Estimates for ideal, clean interfaces

When P42/mnm IrO2(101) on P4/mmm TiAl(101) is calculated with ML-estimated r2SCAN+rVV10, the work of separation is 5.2 J/m².